Machine-learning estimates for known or invented materials (not calculations):

ML-r2SCAN+rVV10 gives W2PtO8 (space group I-42d) a vibrational free energy (50 K) of 75.5 meV/atom.
ML-r2SCAN+rVV10 gives Fm-3m TaN(100) on C2/m In2Ge2O7(110) a shortest distance across of 1.98 Å.
ML-DFT-r2SCAN gives AlIn6CuSr2 (space group R-3m) a wavelength (dip in reflectance) of 579 nm.
ML-DFT-HSE06 predicts that PtIn6PbI12 (space group R-3) has an estimated least direct gap with spin-orbit coupling of 1.62 eV.